# A fitted model's guesses for known or invented materials (not simulated directly)

| Compound | Symmetry | Theory | Bulk elastic modulus [GPa] |
|---|---|---|---|
| Hf₂V₄O₉ | P-3c1, trigonal | ML-r²SCAN+rVV10 | 206 |
| CaYAcZn | P4mm | ML-r2SCAN meta-GGA | 31 |
| Ra₄SrTe₅ | R-3m, rhombohedral | ML-r²SCAN+rVV10 | 32 |
| calcium sulphate | R3m, rhombohedral | ML-r2SCAN meta-GGA | 61 |
| Cu₃Ga₂C | P4₁32, cubic | ML-r2SCAN meta-GGA | 148 |
| SrLa2P2N6 | P-1 | ML-r2SCAN meta-GGA | 120 |
| magnesium closo-dodecaborate | P1, triclinic | ML-r2SCAN meta-GGA | 15 |
| Zn₇Ag₁₅Ge₇Te₂₁PS₉ | Cm, monoclinic | ML-r²SCAN+rVV10 | 48 |
| ZnTi₄N₃ | Cmcm, orthorhombic | ML-DFT-LDA | 226 |
| MnFeAg₂ | I-4m2, tetragonal | ML-r2SCAN meta-GGA | 107 |
| SiNi₂Pt | P4/mmm, tetragonal | ML-r2SCAN meta-GGA | 240 |
| Hg₂GeO₄ | Fddd, orthorhombic | ML-r²SCAN+D4 | 73 |